Estimated by a model fitted to DFT

cubic BAs (F-43m), F on As's site next to interstitial Li
functional: ML-estimated HSE06
complex binding energy (isolated defects minus complex) for (F(As)-Liᵢ)[0] formed from F(As)[-1] + Liᵢ[+1]: 1.5 eV

wurtzite GaN, silicon replacing gallium paired with a beryllium interstitial
functional: estimated HSE06
remark: shallow levels aren't counted
transition level (+3/+1) above E_v: 2.81 eV

monoclinic HfO₂, barium replacing hafnium paired with sodium replacing hafnium
functional: ML-predicted HSE06
remark: shallow levels aren't counted
transition level (-3/-5) below E_c: 3.01 eV

zinc-blende GaSb, interstitial calcium (Caᵢ) diffusion, charge state +2
functional: surrogate r2SCAN
migration barrier: 1.25 eV

alpha-quartz GeO₂ (P3₁21, #152), aluminum replacing germanium paired with tin replacing germanium
functional: estimated HSE06
complex binding energy (isolated defects minus complex) for (Al(Ge)-Sn(Ge))[-1] formed from Al(Ge)[-1] + Sn(Ge)[0]: -0.05 eV

C (Fd-3m), As on C's site next to interstitial Na
functional: ML-HSE06
remark: shallow levels aren't counted
acceptor level (0/-1) below E_c: 0.29 eV

4H-SiC (P63mc), S on C's site next to Se on Si's site
functional: ML-predicted HSE06
remark: shallow levels aren't counted
donor level (+1/0) above E_v: 2.61 eV

zinc-blende CdTe (F-43m), Al on Cd's site next to I on Te's site
functional: ML-predicted HSE06
complex binding energy (isolated defects minus complex) for (Al(Cd)-I(Te))[+2] formed from Al(Cd)[+1] + I(Te)[+1]: -0.35 eV

zinc-blende InP (F4̄3m, #216), silicon replacing indium paired with a manganese interstitial
functional: ML-HSE06
complex binding energy (isolated defects minus complex) for (Si(In)-Mnᵢ)[+2] formed from Si(In)[+1] + Mnᵢ[+1]: -0.17 eV

alpha-Al2O3 (R-3c), C on O's site next to Sn on Al's site
functional: ML-predicted HSE06
remark: shallow levels aren't counted
transition level (+3/+1) above E_v: 2.46 eV

tetragonal SnO, interstitial tungsten (Wᵢ) diffusion, charge state +2
functional: estimated HSE06
migration barrier: 1.28 eV

CaF2 (Fm-3m), Hf on Ca's site next to Ta on Ca's site
functional: ML-HSE06
complex binding energy (isolated defects minus complex) for (Hf(Ca)-Ta(Ca))[+1] formed from Hf(Ca)[+1] + Ta(Ca)[0]: 0.91 eV

zinc-blende AlAs, silicon replacing aluminum paired with tin replacing aluminum
functional: ML-estimated HSE06
remark: shallow levels aren't counted
donor level (+1/0) above E_v: 2.03 eV

wurtzite ZnO (P6₃mc, #186), iron replacing zinc paired with gallium replacing zinc
functional: ML-predicted HSE06
complex binding energy (isolated defects minus complex) for Fermi energy at the valence band edge: -0.54 eV

beta-Ga2O3 (C2/m), W on Ga's site next to interstitial Na
functional: surrogate HSE06
complex binding energy (isolated defects minus complex) for neutral pair from neutral constituents: 0.06 eV

β-Si3N4 (P63/m), Mn on Si's site next to Ti on Si's site
functional: ML-estimated HSE06
complex binding energy (isolated defects minus complex) for (Mn(Si)-Ti(Si))[-3] formed from Mn(Si)[-2] + Ti(Si)[-1]: -0.82 eV

zinc-blende Si₀.₅Ge₀.₅, sulfur replacing silicon paired with a sodium interstitial, ordered mixed crystal
functional: ML-HSE06
remark: shallow levels aren't counted
acceptor level (0/-1) above E_v: 1.06 eV

w-AlN, lithium replacing aluminum paired with an iron interstitial
functional: surrogate HSE06
complex binding energy (isolated defects minus complex) for (Li(Al)-Feᵢ)[+2] formed from Li(Al)[0] + Feᵢ[+2]: 2.74 eV

zinc-blende ZnSe, diffusion of the C(Se)-V(Se) complex, charge state +2
functional: ML-estimated HSE06
migration barrier: 1.77 eV

diamond-cubic Ge (Fd3̄m, #227), carbon interstitial paired with a germanium interstitial
functional: surrogate HSE06
complex binding energy (isolated defects minus complex) for Fermi energy at the conduction band edge: 2.05 eV

monoclinic ZrO₂, carbon replacing zirconium paired with gallium replacing zirconium
functional: ML-predicted HSE06
remark: shallow levels aren't counted
triple donor level (+3/+2) above E_v: 0.45 eV

hexagonal BN, magnesium replacing boron paired with titanium replacing boron
functional: ML-estimated HSE06
remark: shallow levels aren't counted
acceptor level (0/-1) above E_v: 3.94 eV

2H-MoS2 (P63/mmc), C on S's site next to In on Mo's site
functional: ML-predicted HSE06
complex binding energy (isolated defects minus complex) for (C(S)-In(Mo))[-1] formed from C(S)[0] + In(Mo)[-1]: 0.46 eV

HfSiO₄ (I4₁/amd, #141), indium replacing silicon paired with titanium replacing hafnium
functional: ML-predicted HSE06
complex binding energy (isolated defects minus complex) for (In(Si)-Ti(Hf))[-2] formed from In(Si)[-1] + Ti(Hf)[-1]: -0.09 eV

CuAu-I ordered InGaAs2 (P-4m2), Ag on In's site next to F on As's site, an ordered alloy
functional: ML-estimated HSE06
complex binding energy (isolated defects minus complex) for neutral pair from neutral constituents: 2.32 eV

alpha-quartz SiO₂ (P3₂21, #154), rhenium replacing silicon paired with a copper interstitial
functional: estimated HSE06
remark: shallow levels aren't counted
triple donor level (+3/+2) below E_c: 6.66 eV

hexagonal La₂O₃ (P3̄m1, #164), chlorine replacing oxygen paired with oxygen on the lanthanum site
functional: ML-estimated HSE06
complex binding energy (isolated defects minus complex) for neutral pair from neutral constituents: 4.11 eV

ordered Hf₀.₅Zr₀.₅O₂ (Pc, #7), sulfur replacing oxygen paired with a carbon interstitial, ordered mixed crystal
functional: ML-predicted HSE06
complex binding energy (isolated defects minus complex) for (S(O)-Cᵢ)[0] formed from S(O)[0] + Cᵢ[0]: 0.71 eV

zinc-blende GaP (F-43m), F on P's site next to interstitial Li
functional: ML-predicted HSE06
complex binding energy (isolated defects minus complex) for neutral pair from neutral constituents: 1.28 eV

2H-WSe₂, magnesium replacing tungsten paired with phosphorus replacing selenium
functional: ML-estimated HSE06
complex binding energy (isolated defects minus complex) for neutral pair from neutral constituents: 0.76 eV

rutile SnO₂, interstitial silicon (Siᵢ) diffusion, charge state 0
functional: surrogate r2SCAN
migration barrier: 1.03 eV

cuprite (Cu₂O), gallium replacing copper paired with zinc replacing copper
functional: ML-estimated HSE06
remark: shallow levels aren't counted
double donor level (+2/+1) below E_c: 1.34 eV